Estimated by a model fitted to DFT

wurtzite AlN (P63mc), P replacing an Al atom next to a vacancy on the N site; surrogate HSE06; fixed-charge binding energy for P_Al(-1) + v_N(-1) → P_Al–v_N(-2): 3.21 eV